compound; space group; case; theory; remark; result
Cs2In2S7; P-1, #2; -; ML-r²SCAN+rVV10; -; electron band mass 0.91 m0
Ta2TeO8; Cmcm; -; ML-hybrid DFT (HSE06); -; predicted band-gap energy 3.62 eV
(10-12) Hg(SH)Br surface; P63mc, #186; -; ML-r²SCAN+rVV10; -; ionization potential (IP) 6.28 eV
(21-1) Ba2BeZn3P4 surface; P21/m, #11; -; ML-DFT (r2SCAN); -; ionization potential (IP) 3.65 eV
La3CoAlS7; P63, #173; Va_S migration, ion charge: -2, path: the easiest; ML-HSE06 on a learned potential's paths; -; migration barrier 0.94 eV
Bi12In19IrO48; P-1, #2; -; ML-DFT (r2SCAN); -; low-frequency dielectric constant 28.3
junction between SrTiO3 and NaNbO3 on a (001) K0.5Ag0.5SbO3 substrate; -; -; an ML model of a dielectric-dependent hybrid with spin–orbit coupling; this method failed a lab check; conduction band offset E_c(NaNbO3) − E_c(SrTiO3) -0.39 eV
Ca7IrN6; Ibam; -; ML-DFT (r2SCAN); -; shear modulus of elasticity 46.6 GPa
C14H12F2N6O2S; P-1, #2; -; ML-r²SCAN+rVV10; -; compression modulus 13.6 GPa
La5Mo2Sb; C2/m; -; ML-DFT (r2SCAN); -; ω_p 1.90 eV
junction between La0.5Y0.5Al0.25Sc0.75O3 and YInO3 on a (001) PbZrO3 substrate; -; -; an ML model of a dielectric-dependent hybrid with spin–orbit coupling; this method failed a lab check; valence band offset E_v(La0.5Y0.5Al0.25Sc0.75O3) − E_v(YInO3) -0.09 eV
V3La on amorphous Al2O3; -; -; ML-DFT (r2SCAN); a learned potential made the glass; W_sep (unrelaxed) 2.50 J m-2
(100) ZnNiTiO4 surface; Pmc21, #26; -; ML-r²SCAN+U; -; ionization potential (IP) 5.89 eV
NbIr3–O-terminated diamond (111) interface; -; -; ML-r²SCAN with HSE06 band edges; this method failed a lab check; Schottky barrier to the conduction band 3.86 eV
BaMn2OTe2; Pmmn, #59; -; ML-r²SCAN+rVV10; -; hole effective mass m_h* 1.41 m0
amorphous Co44W24Zr20Nb12; -; -; ML-DFT (r2SCAN); a learned potential made the glass; ΔE_f 0.12 eV/atom
SrMgIn2Zn; I-4m2, #119; -; ML-DFT (r2SCAN); -; ω_p 5.16 eV
(100) calcium pyrosulfate surface; P-1, #2; -; ML-r²SCAN+rVV10; -; E_surf 0.28 J m-2
junction between Zn0.125Cd0.8125Mg0.0625Se and In0.4375Ga0.5625As0.4375Sb0.5625 on a (001) InP substrate; -; -; ML-HSE06 with spin–orbit coupling; this method failed a lab check; valence band offset E_v(Zn0.125Cd0.8125Mg0.0625Se) − E_v(In0.4375Ga0.5625As0.4375Sb0.5625) -1.42 eV
amorphous Hf0.47Ta0.31Nb0.22O2.27; -; -; ML-r²SCAN with HSE06's shift; "a learned potential made the glass; this method failed a lab check"; predicted Tauc gap 4.45 eV
(101) Ba2Al6Ag3O12 surface; I4/mcm, #140; -; ML-DFT-PBEsol; -; E_surf 1.04 J m-2
amorphous Te0.78Se0.1Si0.07C0.05; -; -; ML-r²SCAN+rVV10; a learned potential made the glass; mass per unit volume 5.24 g/cm3
amorphous SiO2/HfO2 stack with an oxide layer whose cations are 50% carbon and 50% phosphorus; -; -; ML-DFT (r2SCAN); "a learned potential made the glass; this method failed a lab check; the HfO2 is largely crystalline"; ΔV_th -0.577 V
amorphous silicon strontium boron magnesium oxynitride (Sr/(Si+Sr+B+Mg) = 0.31, B/(Si+Sr+B+Mg) = 0.19, Mg/(Si+Sr+B+Mg) = 0.06, N/(N+O) = 0.28); -; -; ML-DFT (r2SCAN); a learned potential made the glass; static relative permittivity ε_r 8.7
(110) Mn2BiO6 surface; Pbcn, #60; -; ML-DFT (r2SCAN); -; ionization potential (IP) 6.42 eV
junction between GaN and In0.1875Al0.3125Ga0.5N on a (0001) ZnO substrate; -; -; ML-HSE06 with spin–orbit coupling; this method failed a lab check; valence band offset E_v(GaN) − E_v(In0.1875Al0.3125Ga0.5N) 0.08 eV
a-Ge0.8Ta0.2O2.1/InGaP2 insulator-semiconductor interface; -; -; ML-r²SCAN with hybrid band edges; "a learned potential made the glass; this method failed a lab check"; conduction band offset E_c(Ge0.8Ta0.2O2.1) − E_c(InGaP2) 1.24 eV
RbK2In3O6; P-3m1; (0001) surface; ML-DFT (r2SCAN); -; ionization potential (IP) 1.42 eV
ScP6H2Sn4N2·2H2O; P-1, #2; -; ML-r²SCAN+rVV10; -; electron band mass 0.65 m0
amorphous Cu0.58Fe0.23Y0.19; -; -; ML-DFT (r2SCAN); a learned potential made the glass; ΔE_f 0.03 eV/atom
Ca2GdTaO6; P21; (101) surface; ML-DFT (r2SCAN); -; E_surf 1.27 J m-2
Sr2TlSnBi2Au5; R3, #146; -; ML-DFT (r2SCAN); -; predicted band-gap energy 0.00 eV